Machine-learning estimates, not calculations

Calculations on Br on O's site next to C on O's site in sapphire (Al2O3) with ML-HSE06 yield a binding energy (positive if they attract) (Br_O(+1) + C_O(-2) → Br_O–C_O(-1)) of 1.89 eV.
With ML-estimated HSE06, we obtain for the Sn_B-Be_i complex in zinc-blende BAs a binding energy (positive if they attract) (between neutral defects) of 0.17 eV.
Calculations on the V_C defect in the first coordination shell of a single Re atom replacing Si in 3C-SiC (F-43m) with ML-estimated HSE06 (remark: shallow levels aren't counted) yield a location of ε(+2/+1) above the valence band edge of 0.87 eV.
Calculations on interstitial Sb in the -1 charge state in LiTaO3 (R3c) (rhombohedral) with ML-estimated r2SCAN yield a kinetic barrier to long-range diffusion of 0.76 eV.
With ML-predicted HSE06, we obtain for the nearest-neighbour configuration of the Cl-on-Te substitution and one C atom in an interstitial position in zinc-blende CdTe (remark: shallow levels aren't counted) a E(+3/+1) − E_VBM of 0.02 eV.
With ML-estimated HSE06, we obtain for an interstitial N atom in the first coordination shell of N on the C sublattice in diamond a binding energy (positive if they attract) (between neutral defects) of 4.24 eV.
Calculations on interstitial carbon beside zirconium replacing a hafnium atom in HfSiO4 (I41/amd) with ML-predicted HSE06 (remark: shallow levels aren't counted) yield a transition level below conduction band (-2/-3) of 0.61 eV.
Calculations on the Cu_i defect next to Lu at a site normally held by Si in Si2N2O (Cmc21) with estimated HSE06 yield a binding energy (positive if they attract) (Lu_Si(-1) + Cu_i(-1) → Lu_Si–Cu_i(-2)) of -0.01 eV.
With ML-predicted HSE06, we obtain for a complex of substitutional Mg on the Ti sublattice and Na replacing a Ti atom in rutile TiO2 (remark: shallow levels aren't counted) a -3/-5 charge-state transition energy above the VBM of 1.07 eV.
With ML-estimated r2SCAN, we obtain for diffusing Pt interstitials [0] in zinc-blende InP a migration barrier of 0.75 eV.
Calculations on the Al_Ge-Be_i complex in diamond-cubic Ge with estimated HSE06 yield a binding energy of the complex formed via Al_Ge(-1) + Be_i(0) → Al_Ge–Be_i(-1) of 0.32 eV.
With ML-predicted HSE06, we obtain for the Ni_Hf-Sr_Hf complex in monoclinic HfO2 (P21/c) a pair binding energy for a Fermi level at the host's own trapped hole's level of 0.33 eV.
With ML-HSE06, we obtain for the W_B-K_i complex in h-BN (P63/mmc) (remark: shallow levels aren't counted) a transition level for +2/+1 relative to the VBM of 2.47 eV.
Calculations on Mg occupying one Zr site and a single Na atom replacing Zr on neighbouring sites in Hf0.5Zr0.5O2 in hafnia's polar orthorhombic form, with Hf and Zr in alternate (001) planes with surrogate HSE06 yield a binding energy (positive if they attract) (Mg_Zr(+1) + Na_Zr(0) → Mg_Zr–Na_Zr(+1)) of 1.34 eV.
Calculations on Ag on Zn's site next to Re on Zn's site in wurtzite ZnO (P63mc) with ML-predicted HSE06 (remark: shallow levels aren't counted) yield a thermodynamic charge transition level (+1/0) from the valence band of 2.37 eV.
With ML-predicted HSE06, we obtain for Na on Ga's site next to a vacancy of As in zinc-blende GaAs (F-43m) (remark: shallow levels aren't counted) a +1/-1 thermodynamic level (from VBM) of 0.47 eV.
Calculations on boron at a zirconium site next to substitutional zinc on the zirconium sublattice in monoclinic ZrO2 (P21/c) with ML-HSE06 yield a binding energy for E_F pinned at the conduction band's bottom of -0.03 eV.
With surrogate HSE06, we obtain for a vacancy of La next to interstitial Cr in hexagonal La2O3 (remark: shallow levels aren't counted) a -2/-3 transition level relative to the CBM (downward) of 0.85 eV.
With ML-HSE06, we obtain for a nearest-neighbor pair of Ti in place of one Sn atom and C substituting for O in litharge-type SnO a binding energy for C_O(0) + Ti_Sn(0) → C_O–Ti_Sn(0) of 0.07 eV.
Calculations on a complex of a Br_N substitution and Zn substituting for Al in wurtzite AlN with estimated HSE06 (remark: shallow levels aren't counted) yield a +1/-1 level below the conduction band minimum of 0.75 eV.
With surrogate HSE06, we obtain for interstitial Re diffusion in AlAs (F-43m) (zinc-blende, charge +1) a hopping barrier for long-range diffusion of 1.46 eV.
With estimated HSE06, we obtain for the nearest-neighbour configuration of substitutional Cl on the O site and the Cu_i defect in wurtzite BeO (P63mc) a binding energy of the pair in charge state -2 of 1.3 eV.
With estimated HSE06, we obtain for In in interstitial configuration carrying total charge +1 in ZnTe (F-43m) (zinc-blende) an activation energy for migration of 1.08 eV.
With ML-predicted HSE06, we obtain for the Y_Mg substitutional defect paired with Ni at an interstitial site at nearest-neighbour distance in MgO (Fm-3m) (remark: shallow levels aren't counted) a +2/+1 level, VBM-referenced of 3.5 eV.